Estimates for ideal, clean interfaces

[ML-r²SCAN+rVV10] Im-3m Li(100) on Fd-3m MgCu2(100): work per unit area to separate the interface into two free surfaces = 2.06 J/m2
[ML-r²SCAN+rVV10] monoclinic MgWO4(010) with a L10 NbIr(101) overlayer (remark: this method failed a lab check: work of separation): work per unit area to separate the interface into two free surfaces = 1.45 J/m2
[ML-r²SCAN+rVV10] TiAl(101) on top of rock salt-structured HfN(001) (remark: this method has passed no lab check, and failed one on pairs that react): reversible work per unit area to separate the interface into two free surfaces = 2.56 J/m2
[ML-r²SCAN+rVV10] tetragonal Pd4S(100) with a cubic LaSn3(111) overlayer: work per unit area to separate the interface into two free surfaces = 2.98 J/m2